Estimates, from a fitted model

For each compound: ML-estimated elastic stiffness constant C12 [GPa]; ML-estimated volume per atom [Å³]; ML-estimated incompressibility [GPa]; ML-estimated melting point [kelvins]; ML-estimated Debye temperature [K]
K1.5Cs1.5Sb | 10.3, 42.3, 15, 894, 137
AgCo0.9Zn0.1O2.06 | 107, 11.11, 160, 1473, 342
Sr3MgSb2O9 | 85, 12.84, 140, 1987, 466
Rb2AgInBr6 (Fm-3m) | 19.4, 32.8, 25, 790, 147
Cu0.25Pt0.75 | 218, 14.22, 250, 1625, 276
Ni3Ir2F12 | 48.9, 11.76, 72, 1175, 332
ordered K0.5Cs0.5Cl | 7.9, 34.9, 17, 924, 176
V2Al20.05Ga0.15 | 57, 16.58, 90, 1108, 436
PdGaCu2 | 132, 13.11, 150, 1203, 309
Si2MoOs2 | 186, 13.75, 250, 2062, 336
Al2In3As2P3 | 46.4, 24.1, 73, 1353, 322
rubidium hexabromoplatinate | 10.4, 31.6, 14, 797, 124
Mn0.7Co0.3 | 86, 12.23, 130, 1512, 444
Rb0.98K0.02I | 3.73, 49.3, 11, 896, 108
LaSb2P5 | 35.1, 23.1, 51, 1125, 272
Te0.75O0.25 | 15.1, 26.6, 25, 742, 166
Nb0.71S0.29 | 128, 16.74, 180, 1973, 359
Y0.85La0.15S | 29.4, 21.4, 90, 2238, 311
IrC | 181, 10.64, 310, 1905, 356
La0.14Ti0.86 | 65, 20.0, 80, 1525, 317
La21Ru8Bi7Cr12 | 31.0, 25.9, 51, 1217, 183
YbTaMo | 70, 20.5, 110, 1714, 203
Pt0.28Rh0.72 | 208, 14.13, 270, 2072, 419
LaDy2Ag2As2Ru2 | 72, 20.2, 100, 1587, 245